Surrogate-model predictions

I-42d AgGaTe2(110) on C2/m As2Te3(201) was studied in ML-estimated r²SCAN+rVV10, where its work of separation W_sep equals 0.23 J m⁻². Within ML-estimated r²SCAN+rVV10, cubic KH(110) on a cubic ThO2(110) substrate is found to have a work of separation W_sep of 1.1 J m⁻². orthorhombic Nb2C(100) on a rhombohedral RbNdS2(10-11) substrate was studied in ML-estimated r²SCAN+rVV10 (remark: this method failed a lab check: work of separation), where its work of separation W_sep equals 1.21 J m⁻². hexagonal Ti3Se4(10-10) on an orthorhombic Sr3SiO(100) substrate was studied in ML-estimated r²SCAN+rVV10 (remark: this method failed a lab check: work of separation), where its work of separation W_sep equals 1.26 J m⁻². cubic Rh(100) on a tetragonal AgGaTe2(110) substrate was studied in ML-estimated r²SCAN+rVV10 (remark: this method failed a lab check: work of separation), where its work of separation W_sep equals 2.68 J m⁻². cubic Al(110) on a trigonal Er2O2Se(0001) substrate was studied in ML-estimated r²SCAN+rVV10 (remark: this method failed a lab check: work of separation), where its work of separation W_sep equals 1.33 J m⁻². tetragonal Pt2Si(100) on an orthorhombic PtSi(011) substrate was studied in ML-estimated r²SCAN+rVV10, where its work of separation W_sep equals 2.58 J m⁻². cubic V(110) on a tetragonal YSi2(103) substrate was studied in ML-estimated r²SCAN+rVV10, where its work of separation W_sep equals 3.46 J m⁻². monoclinic Sr2Ru3O10(10-1) on a tetragonal NdOBr(001) substrate was studied in ML-estimated r²SCAN+rVV10 (remark: this method failed a lab check: work of separation), where its work of separation W_sep equals 0.68 J m⁻². Within ML-estimated r²SCAN+rVV10, R-3m Bi3Se4(0001) on Fd-3m LiGa(110) is found to have a work of separation W_sep of 1.22 J m⁻². cubic ZrW2(100) on a cubic Nb3Pt(111) substrate was studied in ML-estimated r²SCAN+rVV10, where its work of separation W_sep equals 5.18 J m⁻². Within ML-estimated r²SCAN+rVV10, trigonal Ti6O(0001) on a tetragonal TaP(101) substrate is found to have a work of separation W_sep of 4.71 J m⁻². Within ML-estimated r²SCAN+rVV10, tetragonal SrHBr(001) on a trigonal Hf2N2S(0001) substrate is found to have a work of separation W_sep of 0.31 J m⁻². rhombohedral ZrCl2(0001) on a trigonal Pr2O3(0001) substrate was studied in ML-estimated r²SCAN+rVV10, where its work of separation W_sep equals 0.26 J m⁻². Within ML-estimated r²SCAN+rVV10, hexagonal ThIr5(0001) on a cubic LaRu2(111) substrate is found to have a work of separation W_sep of 4.61 J m⁻². Within ML-estimated r²SCAN+rVV10, Pm-3m BaMoO3(100) on Pm-3m ThRh3(110) is found to have a work of separation W_sep of 2.52 J m⁻². orthorhombic V3B4(001) on a tetragonal PdHg(101) substrate was studied in ML-estimated r²SCAN+rVV10, where its work of separation W_sep equals 3.14 J m⁻². tetragonal NbTe4(100) on a TiO2(110) (P42/mnm) substrate was studied in ML-estimated r²SCAN+rVV10 (remark: this method failed a lab check: work of separation), where its work of separation W_sep equals 0.38 J m⁻². Within ML-estimated r²SCAN+rVV10, P63/mmc Pt2Si3(0001) on Pm-3m ScRh3(100) is found to have a work of separation W_sep of 4.95 J m⁻². orthorhombic LaRh(001) on a hexagonal Mg(10-10) substrate was studied in ML-estimated r²SCAN+rVV10, where its work of separation W_sep equals 1.72 J m⁻². Within ML-estimated r²SCAN+rVV10, P63/mmc Zn(0001) on I41/amd Sn(110) is found to have a work of separation W_sep of 0.98 J m⁻². Within ML-estimated r²SCAN+rVV10, monoclinic Ag2SiS3(10-1) on an orthorhombic As2SO6(001) substrate is found to have a work of separation W_sep of 0.18 J m⁻². orthorhombic VB(111) on a hexagonal Co(0001) substrate was studied in ML-estimated r²SCAN+rVV10, where its work of separation W_sep equals 4.95 J m⁻². Pm-3m LaPb3(100) on I4/mmm Sr3Ti2O7(001) was studied in ML-estimated r²SCAN+rVV10 (remark: this method failed a lab check: work of separation), where its work of separation W_sep equals 0.79 J m⁻². cubic HoTl(111) on an orthorhombic MgB4(001) substrate was studied in ML-estimated r²SCAN+rVV10 (remark: this method failed a lab check: work of separation), where its work of separation W_sep equals 2.47 J m⁻². orthorhombic SrRuO3(010) on a cubic ThTe(100) substrate was studied in ML-estimated r²SCAN+rVV10, where its work of separation W_sep equals 6.38 J m⁻². Pnna GeAsSe(001) on I-42m NiSi3P4(100) was studied in ML-estimated r²SCAN+rVV10, where its work of separation W_sep equals 0.24 J m⁻². Within ML-estimated r²SCAN+rVV10, trigonal TiSe2(0001) on a cubic CaSe(100) substrate (remark: this method failed a lab check: work of separation) is found to have a work of separation W_sep of 0.38 J m⁻². Within ML-estimated r²SCAN+rVV10, Al3Sc(111) on RuB2(210) (ruthenium diboride structure) (remark: this method has passed no lab check, and failed one on pairs that react) is found to have a work of separation W_sep of 3.07 J m⁻². tetragonal YSi2(101) on an orthorhombic ZnSb(001) substrate was studied in ML-estimated r²SCAN+rVV10 (remark: this method failed a lab check: work of separation), where its work of separation W_sep equals 1.19 J m⁻². Within ML-estimated r²SCAN+rVV10, cubic LaAlO3(110) on a monoclinic InNbO4(110) substrate is found to have a work of separation W_sep of 1.78 J m⁻². cubic LaPd3(111) on a cubic Mg2GeO4(111) substrate was studied in ML-estimated r²SCAN+rVV10 (remark: this method failed a lab check: work of separation), where its work of separation W_sep equals 2.35 J m⁻².